Values estimated by a neural network for real and hypothetical materials

[ML-r²SCAN] silicon titanium oxide glass (Si0.58Ti0.42O2) (remark: a learned potential made the glass): formation energy = -2.94 eV per atom
[ML-r2SCAN+D3] Ge–Te glass (21 at.% Ge and 79 at.% Te) (remark: a learned potential made the glass): formation energy = 0.08 eV per atom
[ML-r²SCAN] MgAlSiOx glass (Mg:Al:Si = 42:32:26) (remark: a learned potential made the glass): formation energy = -2.98 eV per atom
[ML-r2SCAN+D3] Ca–Te–Se glass (37 at.% Ca, 19 at.% Te and 44 at.% Se) (remark: a learned potential made the glass): formation energy = -1.10 eV per atom